| compound | space group | theory | CBM effective mass [mₑ] |
|---|---|---|---|
| monoclinic K₂Ba₂Co₃F₁₈ | C2/m | ML-r²SCAN+U | 33 |
| monoclinic C₂H₈Cl₂CoN₄S₂ | Cc | ML-r²SCAN+rVV10 | 20 |